A fitted model's guesses for real and hypothetical materials (not calculations)

ML-r²SCAN run on GdMgZrSb3O12 (Immm, no. 71) finished: B0 = 184 GPa
ML-r²SCAN+rVV10 run on ZnCd4O5 (I-4, no. 82), (112) face finished: E_surf = 1.2 J m⁻²
ML-r²SCAN+rVV10 with HSE06 band edges run on tetragonal TiAl3(112)/cubic LaN(100) stack (remark: this method failed a lab check) finished: Ec − EF at the interface = -0.5 eV
ML-r²SCAN run on Sc18Ti2VFe6 (P-62m) finished: formation energy = 0.0 eV/atom
ML-r²SCAN run on Si(001) covered by ScAs finished: interface energy per unit area = 1.3 J m⁻²
ML-r²SCAN with hybrid band edges run on a-Ga2Hf2O7–monolayer MoS2 interface (remark: a learned potential made the glass; this method failed a lab check) finished: electron barrier from MoS2 into Ga2Hf2O7 = 1.5 eV
ML-r²SCAN+rVV10 run on Cu(001) on a Ta-terminated 211 MAX-type Ta2AlC(0001) substrate (remark: this method failed a lab check) finished: work of interfacial separation per unit area = 4.5 J m⁻²
ML-r²SCAN with HSE06 band edges run on ScNiSi on GaN(0001) (remark: this method failed a lab check) finished: Ec − EF at the interface = 1.0 eV
ML-r²SCAN+rVV10 with HSE06 band edges run on Cu(111) on a β-YF3-type YF3(001) substrate finished: Ec − EF at the interface = 4.5 eV
ML-r²SCAN run on amorphous La72F28 oxide (remark: a learned potential made the glass) finished: zero-frequency dielectric constant = 24
ML-r²SCAN run on Si(111) covered by TaPt3, with Ag segregation finished: interface energy per unit area = 0.5 J m⁻²
ML-r²SCAN+D3 run on melt-quenched amorphous Sb0.77As0.12S0.11 (remark: a learned potential made the glass) finished: E_form = 0.0 eV/atom
ML-HSE run on monoclinic palladium diselenide, (110) face, from the bulk band edges finished: IP = 5.7 eV
ML-r²SCAN+rVV10 run on amorphous Fe69Y31 oxide (remark: a learned potential made the glass) finished: Young's modulus (Y) = 105 GPa
ML-r²SCAN with HSE06 band edges run on PbCa3(CO3)4 (R32, no. 155), Pb_Ca center (remark: further charges may be stable) finished: (1+/0) level relative to the valence band maximum = 1.3 eV
ML-r²SCAN run on BaCuGe (Pnma, no. 62), (210) face finished: ΔE_ads(OH) at the r²SCAN level = -1.6 eV